Learned estimates of DFT results for materials that may not exist (not first-principles results)

[ML-DFT-r2SCAN] monoclinic AcN5 in P21/m: electron effective mass = 1.17 m0
[ML-DFT-r2SCAN] monoclinic NaCrP2S7 in C2: electron effective mass = 5.0 m0
[ML-r2SCAN+rVV10] C14Li10N4O6 in P21/c: electron effective mass = 4.9 m0
[ML-r2SCAN+rVV10] monoclinic K2NaYCl6 in C2: electron effective mass = 4.7 m0
[ML-r2SCAN, without spin-orbit coupling, over all directions] triclinic Mn3VS6 in P1: electron effective mass = 1.38 m0
[ML-r2SCAN+rVV10] Ca2TlPuBr8 in P2/m: electron effective mass = 27.5 m0
[ML-r2SCAN+rVV10] monoclinic K3SrCd3Te4Se3 in P21: electron effective mass = 0.89 m0
[ML-DFT-r2SCAN] orthorhombic Li2In3Si2As in Imm2: electron effective mass = 0.123 m0
[ML-r2SCAN+rVV10] orthorhombic ammonium tetraborohydridoaluminate (NH4Al(BH4)4) in Imm2: electron effective mass = 1.27 m0
[ML-r2SCAN+U] Ti3V6FeO20 in Cmcm: electron effective mass = 5.9 m0
[ML-DFT-r2SCAN] orthorhombic MnTl2SO4 in Pcca: electron effective mass = 0.66 m0
[ML-r2SCAN+rVV10] monoclinic Pb7V4O8F18 in P21/c: electron effective mass = 19.3 m0
[ML-r2SCAN+U+rVV10] tetragonal CaMnTi2O6 in P42mc: electron effective mass = 1.11 m0
[ML-r2SCAN+rVV10] Bi2Te3 in R-3c: electron effective mass = 0.194 m0
[ML-r2SCAN+U] triclinic Dy2MgCrO6 in P-1: electron effective mass = 4.4 m0
[ML-r2SCAN+rVV10] KLiSrCl4 in P21/m: electron effective mass = 0.50 m0
[ML-DFT-r2SCAN] rhombohedral Ca4SnF10 in R-3m: electron effective mass = 1.13 m0
[ML-r2SCAN+rVV10] tetragonal CsK2Cd2Cl7 in I4/mmm: electron effective mass = 0.47 m0
[ML-DFT-r2SCAN] tetragonal TlAgMg2S4 in I-42m: electron effective mass = 0.257 m0
[ML-r2SCAN+U] triclinic Sr3LuCr2O8 in P1: electron effective mass = 5.3 m0
[ML-r2SCAN, over all directions] monoclinic In2S5 in C2/c: electron effective mass = 0.37 m0
[ML-r2SCAN+rVV10] triclinic C24H32Cl2NiO10 in P-1: electron effective mass = 14.4 m0
[ML-r2SCAN+U] triclinic V4Bi3AsO18 in P-1: electron effective mass = 2.72 m0
[ML-r2SCAN+rVV10] monoclinic ordered LiInSe1.5Te0.5 in C2: electron effective mass = 0.236 m0
[ML-DFT-r2SCAN] monoclinic LaSc3SnS8 in Cm: electron effective mass = 0.57 m0
[ML-r2SCAN+rVV10] monoclinic C2H10AlN in P21/c: electron effective mass = 1.15 m0
[ML-DFT-r2SCAN] tetragonal Ce3Te10O26 in P422: electron effective mass = 48 m0
[ML-r2SCAN+rVV10] H13Se2S4N3O4 in P-1: electron effective mass = 1.52 m0
[ML-r2SCAN+rVV10] monoclinic C17H17ClIN3O in Cc: electron effective mass = 7.7 m0
[ML-HSE06 with spin-orbit coupling where it matters, over all directions] FCdS2 in I-42d: electron effective mass = 0.60 m0
[ML-DFT-r2SCAN] K3MoN3 in Cmcm: electron effective mass = 0.76 m0
[ML-DFT-r2SCAN] Ca2PrSbO6 in Cm: electron effective mass = 0.57 m0